Estimates for ideal, clean interfaces

Calculations on TiAl(101) on a FeB-type TiSi(001) substrate with ML-r2SCAN+rVV10 (remark: this method has passed no lab check, and failed one on pairs that react) yield an interfacial work of separation of 3 J/m2.

With ML-r2SCAN+rVV10, we obtain for ScSi(010) on top of SrH2(100) (remark: this method failed a lab check: work of separation) an interfacial work of separation of 1.5 J/m2.

With ML-r2SCAN+rVV10, we obtain for Ru(10-11) on top of Sr2Ru3O10(100) an interfacial work of separation of 2.4 J/m2.

Calculations on TbMg(110) on top of AuI(001) with ML-r2SCAN+rVV10 (remark: this method failed a lab check: work of separation) yield an interfacial work of separation of 1.6 J/m2.

Calculations on ScF3(110) on top of NaCl(100) with ML-r2SCAN+rVV10 yield an interfacial work of separation of 0.3 J/m2.

With ML-r2SCAN+rVV10, we obtain for CoGe(110) on top of ZrB2(11-20) an interfacial work of separation of 4.2 J/m2.

With ML-r2SCAN+rVV10, we obtain for Fd-3m TiW(100) [bcc (100)] on P42/mnm MgF2(100) (remark: this method failed a lab check: work of separation) an interfacial work of separation of 0.9 J/m2.

Calculations on TmMg(110) on top of cubic ZnS(100) with ML-r2SCAN+rVV10 (remark: this method failed a lab check: work of separation) yield an interfacial work of separation of 2.2 J/m2.